Estimates, from a fitted model

Columns: ML-estimated maximum zone-centre phonon frequency [cm⁻¹]; ML-estimated elastic modulus E [GPa]
CsVBr$_4$O 816 12.7
Be0.94Cu0.06O 1011 278
Ba$_{0.92}$Os$_{2.8}$Ru$_{1.2}$Sb$_{12.04}$ (barium osmium ruthenium antimonide) 238 141
Zn$_{0.32}$Cu$_{0.68}$Fe$_2$O$_4$ (zinc copper iron oxide) 676 162
CaMnCS3F2 1182 43.2
Cu$_{11}$P$_6$O$_{26}$ 1170 107
NaGaS$_2$ (sodium gallium sulfide) 386 39.3
Ag$_{9.75}$K$_{0.25}$Te$_4$Br$_3$ 182 28.1
Sr$_9$CrPd$_2$O$_{16}$ (strontium chromium palladium oxide) 710 122
V$_3$Br$_8$ (vanadium bromide) 298 25.7
Sb$_{1.1}$As$_{0.9}$ 192 69
SrCl2O6 1035 32.1
RbV$_3$Cd$_3$S$_{11}$ (rubidium vanadium cadmium sulfide) (P2$_1$/c) 493 36.3
RbAlV2O7 1034 83
CrCuS$_4$ (chromium copper sulfide) 448 95
CuGe2O 484 75
C2/c Na2Zn3S4 367 57
Si$_3$P 545 123
Rb2La2Zr3O10 755 155
SrAl$_4$Sb$_2$O$_{12}$ 876 217
Cs$_2$NiTe$_2$ (cesium nickel telluride) 258 17.1
P6$_3$/mmc F$_2$ 1116 8.7
NiO2 653 136
Fm-3m Na2TeCl6 300 19.3
K2NaHoF6 497 53
P$\bar{6}$c2 RbTaGe$_3$Se$_9$ 330 30.6
ZnS$_{0.68}$Se$_{0.32}$ 318 86
Na$_3$GdF$_6$ (sodium gadolinium fluoride) 466 62
SrIr$_{0.6}$Pt$_{0.4}$O$_3$ (strontium iridium platinum oxide) 673 122
ClErS 317 47.7
NaCr(SiS$_3$)$_2$ 603 52
Ta4Pd3O16 852 223